At the ML-r2SCAN level, Mg12PtIn3 (space group P4/mmm) shows a shear modulus of 23.3 GPa.
At the ML-r2SCAN level, ZnCo2Te3Se (space group C2/m, No. 12) shows a shear modulus of 33.3 GPa.
According to ML-r2SCAN, Mg3Cd2O5 (space group P2_1/m, No. 11) has a shear modulus of 81 GPa.
At the ML-r2SCAN+U+rVV10 level, FeCo4CuTcO9 (space group R-3, No. 148) shows a shear modulus of 55 GPa.
At the ML-r2SCAN level, CeV2Ga4NiRh3 (space group Pmm2, No. 25) shows a shear modulus of 62 GPa.
According to ML-r2SCAN, Ta8NbW2 (space group C2/m, No. 12) has a shear modulus of 67 GPa.
According to ML-r2SCAN, SrGa2Sn3 (space group Cmcm, No. 63) has a shear modulus of 16.6 GPa.
At the ML-r2SCAN level, SrPt2In7 (space group I4/mmm, No. 139) shows a shear modulus of 31.7 GPa.
At the ML-r2SCAN level, Cu3As4O2 (space group P2/m) shows a shear modulus of 17.5 GPa.
At the ML-r2SCAN+rVV10 level, NaCd3AlSe5 (space group P213) shows a shear modulus of 13.6 GPa.
According to ML-r2SCAN, Re15Ge6C10 (space group P-3m1, No. 164) has a shear modulus of 161 GPa.
According to ML-r2SCAN+U, NiCr2O7 (space group Cmcm) has a shear modulus of 24.3 GPa.
According to ML-r2SCAN, Zr12Cu5Ir2Au5 (space group Cmmm) has a shear modulus of 39.0 GPa.
According to ML-r2SCAN, V4P2IrOs (space group P2_1/c, No. 14) has a shear modulus of 111 GPa.
At the ML-LDA level, Hf8Ti3Tl4Mo (space group P4/mmm, No. 123) shows a shear modulus of 48.3 GPa.
At the ML-r2SCAN level, Ir7TcO16 (space group P-1) shows a shear modulus of 113 GPa.
According to ML-r2SCAN+rVV10, CsCuTiTe3 (space group Cmcm, No. 63) has a shear modulus of 19.5 GPa.
According to ML-r2SCAN, Al4AgSc5 (space group Pm-3m) has a shear modulus of 42.1 GPa.
According to ML-r2SCAN+rVV10, Ba3Mn2O3S4 (space group P6_3, No. 173) has a shear modulus of 21.0 GPa.
At the ML-r2SCAN+rVV10 level, Rb5LiSb2 (space group P6_3/mmc, No. 194) shows a shear modulus of 6.7 GPa.
At the ML-r2SCAN level, Cr3Ru (space group P4/mmm) shows a shear modulus of 110 GPa.
At the ML-r2SCAN level, Li4ZrGe (space group P-3m1, No. 164) shows a shear modulus of 24.5 GPa.
At the ML-r2SCAN level, W2Ru (space group I4/mmm, No. 139) shows a shear modulus of 121 GPa.
At the ML-r2SCAN+rVV10 level, Cu2Fe2O5 (space group Pbam) shows a shear modulus of 57 GPa.